Machine-learning estimates, not calculations

Fd-3m TiW(100) [bcc (100)] on R-3m NaYS2(10-14) was studied in ML-predicted r²SCAN+rVV10 (remark: this method failed a lab check: work of separation), where its ideal work of separation equals 1.17 J/m2.